ML estimates:

With ML-r2SCAN meta-GGA, we obtain for V₆MoAl in Pm3̄ an interband ε2 (3 eV) of 19.9.
Calculations on La₇Ga₆Fe₂Bi₃Sb in P2₁/m with ML-r2SCAN meta-GGA yield an interband ε2 (3 eV) of 15.9.
With ML-r2SCAN meta-GGA, we obtain for Sc₂Ni₈Ir₂Au in Pnnm an interband ε2 (3 eV) of 14.9.
Calculations on Si₂Al₄Sn in Cmmm with ML-r2SCAN meta-GGA yield an interband ε2 (3 eV) of 20.1.
With ML-r2SCAN meta-GGA, we obtain for ZrIr₂Rh in Ibam an interband ε2 (3 eV) of 23.9.
With ML-r2SCAN meta-GGA, we obtain for HfRhCuGa in F4̄3m an interband ε2 (3 eV) of 13.9.
With ML-r2SCAN meta-GGA, we obtain for Cu₄PdAg₃ in P4/mmm an interband ε2 (3 eV) of 6.69.
Calculations on Sm₂Ir₄Ga₃Sn in Cm with ML-r2SCAN meta-GGA yield an interband ε2 (3 eV) of 12.9.
Calculations on Y₃MgMn₄₈Co₁₁ in Pm3̄m with ML-r2SCAN meta-GGA yield an interband ε2 (3 eV) of 17.6.
With ML-r2SCAN meta-GGA, we obtain for AlTiZn₆ in P6̄m2 an interband ε2 (3 eV) of 21.9.
With ML-r2SCAN meta-GGA, we obtain for Hf₅Te in P6̄2m an interband ε2 (3 eV) of 16.8.
Calculations on MnNiCuIn in F4̄3m with ML-r2SCAN meta-GGA yield an interband ε2 (3 eV) of 9.2.